Machine-learning estimates, not calculations

- Ge, vacancy-mediated vanadium diffusion on the Ge sublattice, q=+1: surrogate DFT (r2SCAN) migration barrier 1.33 eV
- 4H-SiC (P63mc), Sr on C's site next to interstitial Na: estimated hybrid DFT (HSE06) E_bind (energy released on pairing) for (Sr_C–Na_i)^{-1} formed from Sr_C^{-2} + Na_i^{+1} 1.53 eV
- α-SnO, F at the O position neighboring Sr at the Sn position: ML-estimated hybrid DFT (HSE06) E_bind (energy released on pairing) for Fermi level at the valence band maximum 0.17 eV
- C (Fd-3m), Cl on C's site next to Zn on C's site: estimated hybrid DFT (HSE06) E_bind (energy released on pairing) for (Cl_C–Zn_C)^{-1} formed from Cl_C^{+1} + Zn_C^{-2} 4.54 eV
- theta-Al2O3, Mg at the Al position neighboring Si at the O position: surrogate hybrid DFT (HSE06) (remark: shallow levels aren't counted) (-1/-2) thermodynamic transition level above the valence band edge 4.73 eV
- ordered Hf0.5Zr0.5O2 (Pc, No. 7), Mg at the Hf position neighboring antisite Zr on the O sublattice, an ordered alloy: ML-estimated hybrid DFT (HSE06) E_bind (energy released on pairing) for (Mg_Hf–Zr_O)^{+5} formed from Mg_Hf^{-1} + Zr_O^{+6} 2.96 eV
- rhombohedral perovskite LaAlO3, Ag at the Al position neighboring Ca at the La position: ML-hybrid DFT (HSE06) (remark: shallow levels aren't counted) (-1/-2) thermodynamic transition level above the valence band edge 1.19 eV
- 2H-MoS2 (P63/mmc), Nb on Mo's site next to Si on S's site: ML-hybrid DFT (HSE06) E_bind (energy released on pairing) for neutral defects 0.22 eV
- argutite (GeO2), N at the O position neighboring Sc at the Ge position: ML-estimated hybrid DFT (HSE06) (remark: shallow levels aren't counted) (-1/-2) thermodynamic transition level above the valence band edge 2.94 eV
- zinc-blende GaAs (F-43m), Sc on Ga's site next to interstitial H: estimated hybrid DFT (HSE06) E_bind (energy released on pairing) for Fermi level at the conduction band minimum 0.33 eV
- In2O3 (Ia-3), Ga migration by the interstitial mechanism, bixbyite, charge +3: ML-DFT (r2SCAN) migration barrier 1.06 eV
- AlN, Ni at the Al position neighboring Zn at the Al position: estimated hybrid DFT (HSE06) E_bind (energy released on pairing) for (Ni_Al–Zn_Al)^{+1} formed from Ni_Al^{+1} + Zn_Al^{0} 0.18 eV
- monoclinic HfO2 (P21/c), Al on Hf's site next to interstitial Cu: ML-estimated hybrid DFT (HSE06) (remark: shallow levels aren't counted) (0/-2) thermodynamic transition level above the valence band edge 5.15 eV
- bulk 2H-WS2 (P63/mmc, No. 194), Ge_i diffusion, q=0: ML-hybrid DFT (HSE06) migration barrier 0.83 eV
- HfSiO4 (I41/amd), Al on Si's site next to Sr on Hf's site: ML-predicted hybrid DFT (HSE06) E_bind (energy released on pairing) for (Al_Si–Sr_Hf)^{0} formed from Al_Si^{0} + Sr_Hf^{0} 0.45 eV
- β-Si3N4 (P63/m), Be on Si's site next to Si on N's site: ML-hybrid DFT (HSE06) (remark: shallow levels aren't counted) (0/-1) thermodynamic transition level above the valence band edge 2.7 eV
- Si, F in an interstitial position neighboring Mn in an interstitial position: ML-predicted hybrid DFT (HSE06) E_bind (energy released on pairing) for (F_i–Mn_i)^{+2} formed from F_i^{+1} + Mn_i^{+1} 0.39 eV
- GaP, C_i diffusion, q=-2: ML-estimated DFT (r2SCAN) migration barrier 1.14 eV
- monoclinic Ga2O3, C at the O position neighboring Sr at the Ga position: estimated hybrid DFT (HSE06) E_bind (energy released on pairing) for (C_O–Sr_Ga)^{+1} formed from C_O^{+2} + Sr_Ga^{-1} 1.28 eV
- h-BN (P63/mmc, No. 194), Si at the N position neighboring Zr at the B position: ML-predicted hybrid DFT (HSE06) E_bind (energy released on pairing) for Fermi level in the middle of the gap 2.1 eV
- ZnO, V_Zn-mediated Ti_Zn diffusion, q=0: ML-hybrid DFT (HSE06) migration barrier 1.51 eV
- monoclinic ZrO2 (P21/c), Li on Zr's site next to Si on Zr's site: surrogate hybrid DFT (HSE06) E_bind (energy released on pairing) for (Li_Zr–Si_Zr)^{+1} formed from Li_Zr^{+1} + Si_Zr^{0} 1.17 eV
- GaN, N vacancy neighboring K in an interstitial position: ML-predicted hybrid DFT (HSE06) E_bind (energy released on pairing) for neutral defects 1.35 eV
- Cu2O (Pn-3m, No. 224), Na at the Cu position neighboring Y at the Cu position: ML-estimated hybrid DFT (HSE06) E_bind (energy released on pairing) for (Na_Cu–Y_Cu)^{0} formed from Na_Cu^{0} + Y_Cu^{0} 0.14 eV
- zinc-blende BAs (F-43m, No. 216), interstitial vanadium diffusion, q=0: estimated DFT (r2SCAN) migration barrier 2.64 eV
- fluorite-type NiSi2 (Fm-3m, No. 225), V_Si-mediated Co_Si diffusion: ML-predicted DFT (r2SCAN) migration barrier 1.72 eV
- antiferrodistortive SrTiO3, C at the O position neighboring N at the O position: ML-predicted hybrid DFT (HSE06) (remark: shallow levels aren't counted) (+8/+7) thermodynamic transition level above the valence band edge 1.15 eV
- GaSb (F-43m), Pt migration by the interstitial mechanism, zinc-blende, charge 0: ML-estimated hybrid DFT (HSE06) migration barrier 0.54 eV